Sr3LaSbSe3 in P4/mmm by ML-r2SCAN+rVV10 -> cohesive energy 4.73 eV/atom
BaAu2Tb2 in P2_1/m by ML-r2SCAN+rVV10 -> cohesive energy 4.49 eV/atom
Na2BaZn2S4 in C2/m by ML-r2SCAN -> cohesive energy 3.49 eV/atom
RbCeVO5 in C2/c by ML-r2SCAN -> cohesive energy 5.94 eV/atom
Fe3Ni4Pd5Se2 in P4_2/mmc by ML-r2SCAN -> cohesive energy 4.27 eV/atom
TiCr3Si2C2 in P3m1 by ML-r2SCAN -> cohesive energy 5.24 eV/atom
Ta4MnC2Pu in P-6m2 by ML-r2SCAN -> cohesive energy 7.08 eV/atom
AuCrSe2 in P2/c by ML-r2SCAN -> cohesive energy 3.50 eV/atom
PtV2O7 in C2/m by ML-r2SCAN -> cohesive energy 5.37 eV/atom
K2SrAs2O6 in R-3m by ML-r2SCAN -> cohesive energy 4.41 eV/atom
Zr2ScSe6 in C2/m by ML-r2SCAN+rVV10 -> cohesive energy 5.14 eV/atom
La2Ta3Ge4 in P2_1/c by ML-r2SCAN -> cohesive energy 5.88 eV/atom
Tb2(CN2)NBr in Cmmm by ML-r2SCAN -> cohesive energy 6.05 eV/atom
BaMgSiSe4 in P2_1/m by ML-r2SCAN+rVV10 -> cohesive energy 4.19 eV/atom
CaMg3GeN4 in I41/a by ML-r2SCAN -> cohesive energy 4.24 eV/atom
Cs3Al2F9 in P63/mmc by ML-r2SCAN -> cohesive energy 4.79 eV/atom
Sr(PF6)2 in I-42d by ML-r2SCAN -> cohesive energy 4.47 eV/atom
AlGe2BP2C2 in Pmna by ML-r2SCAN+rVV10 -> cohesive energy 5.17 eV/atom
Na3RbNp2Te6 in C2/m by ML-r2SCAN+rVV10 -> cohesive energy 3.62 eV/atom
LaAu4In in F-43m by ML-r2SCAN -> cohesive energy 3.90 eV/atom
Sr5CTe5 in C2/m by ML-r2SCAN+rVV10 -> cohesive energy 4.12 eV/atom
V11H11Cl3B2 in Cc by ML-r2SCAN+rVV10 -> cohesive energy 4.12 eV/atom
YPd2S2 in I4/mmm by ML-r2SCAN -> cohesive energy 4.75 eV/atom
Sc2CoNiGa10 in P4/mmm by ML-r2SCAN -> cohesive energy 3.69 eV/atom
Ca3AsBr3 in Pm-3m by ML-r2SCAN+rVV10 -> cohesive energy 4.07 eV/atom
Sc3Se2Rh in P4/mmm by ML-r2SCAN -> cohesive energy 5.23 eV/atom
TaRhSi4 in P4/mmm by ML-r2SCAN -> cohesive energy 5.64 eV/atom
Ba2MnSb6Rh7 in R-3m by ML-r2SCAN+rVV10 -> cohesive energy 4.74 eV/atom
Ti12MnPd4PtRh4 in Amm2 by ML-r2SCAN -> cohesive energy 5.32 eV/atom
La2RuCuGa in P2_1/m by ML-r2SCAN -> cohesive energy 4.55 eV/atom
LaH12NOF8 in P2_1 by ML-r2SCAN+rVV10 -> cohesive energy 3.90 eV/atom
Y5C4Sb in P6_3/mmc by ML-r2SCAN -> cohesive energy 6.02 eV/atom